{"formula": "SSr", "sg": "Fm-3m", "case": "(110) surface plane, from the bulk band edges", "xc": "ML-HSE06 hybrid DFT", "ionization potential [eV]": 5.23}
{"formula": "CsScAl4CTe2Se4", "sg": "I-4m2", "case": "(112) surface, from the bulk band edges", "xc": "ML-r2SCAN meta-GGA", "ionization potential [eV]": 5.49}
{"formula": "Sr2PtZrO6", "sg": "Fm-3m", "case": "(210) surface, from the bulk band edges", "xc": "ML-HSE06 hybrid DFT", "ionization potential [eV]": 5.53}
{"formula": "NaO3", "sg": "P21/c", "case": "(001) surface plane, from the bulk band edges", "xc": "ML-HSE06 hybrid DFT", "ionization potential [eV]": 6.74}